Surrogate-model predictions for possibly hypothetical materials.

ML-r2SCAN run on film of Fe₃In on amorphous ZrO₂ (remark: a learned potential made the glass) finished: unrelaxed work of separation = 0.59 J/m²
ML-r²SCAN+rVV10 run on Li₄IBr₂Cl (Pmn2₁) finished: predicted band gap = 5.27 eV
ML-r2SCAN run on Fe₄Sc₉Si₆C₆ (P4̄2m), neutral point defect V_C, C-rich finished: defect formation energy = 0.91 eV
ML-HSE06 run on amorphous Si50Sr38Ti12 oxynitride with 25% N (remark: a learned potential made the glass) finished: predicted gap with tail states = 3.62 eV
ML-r2SCAN run on amorphous Zr54Al19Hf17Si10 oxynitride with 13% N (remark: a learned potential made the glass) finished: static dielectric constant = 19.1
ML-r²SCAN+rVV10 run on La₃Te₁₁Pb₂Au₆ (Pnnm), (110) slab finished: work function = 4.91 eV
ML-RPBE run on ZnNiFeTi (F4̄3m), (100) slab finished: adsorption energy of CO by RPBE = -2.00 eV
ML-r2SCAN run on Li2Sm2Si3 (Cmcm) finished: bulk modulus = 73 GPa
ML-r²SCAN on a learned potential's paths run on ZnAu₂Cu (P4/mmm), V_Au migration, path: the easiest finished: migration barrier = 0.61 eV
ML-r²SCAN+rVV10 with HSE06 band edges run on Fm-3m NaCl(110) on R-3m AgInO2(01-12) finished: valence offset (film less substrate) = -2.00 eV
ML-r²SCAN+rVV10 run on a-Hf₀.₃₈Ta₀.₃₅Al₀.₁₆Zr₀.₁₁O₂.₀₉₅ (remark: a learned potential made the glass) finished: density = 7.67 g/cm³
ML-r²SCAN+D3 run on amorphous Ge37Sb13Se28S22 (remark: a learned potential made the glass) finished: formation energy = -0.13 eV/atom
ML-r2SCAN run on Mg₉Al₆In₆Ge₄Os₁₅ (Cm) finished: plasma frequency = 1.94 eV
ML-r²SCAN+rVV10 run on SiSe₂ (010) (Ibam) grown on GaAs (110) (F4̄3m), lattice match 3 (remark: this method failed a lab check) finished: work of separation = 0.19 J/m²
ML-r2SCAN run on ScPtEuTe₅ (Cm) finished: energy of formation = -1.01 eV per atom
ML-r2SCAN run on Rh₂Pd₆Sn₃InSc₂₀ (R3̄m) finished: shear modulus = 38.0 GPa